These calculated values have been blurred a little, so none is exact

{"formula": "silicon", "case": "Al-on-Si substitution next to N on the Si sublattice", "xc": "approximate HSE06", "remark": "at or just beyond a band edge in HSE06", "CBM-referenced depth of ε(-1/-2) [eV]": 0.02}
{"formula": "alpha-quartz SiO2", "sg": "P3221", "case": "Zr_Si substitutional defect as a nearest neighbour of Zr at a site normally held by Si", "xc": "approximate HSE06", "E_C − ε(0/-1) [eV]": 0.71}
{"formula": "HfZrO4", "sg": "Pc", "case": "La on Hf's site next to W on Hf's site, an ordered alloy", "xc": "approximate HSE06", "remark": "some electrons of La_Hf–W_Hf(-4) may be the host's own", "depth of the -2/-4 level below the CBM [eV]": 0.52}
{"formula": "rutile TiO2", "case": "substitutional aluminum on the titanium sublattice", "xc": "approximate HSE06", "remark": "sensitive to the host's soft mode", "depth of the +1/0 level below the CBM [eV]": 3.26}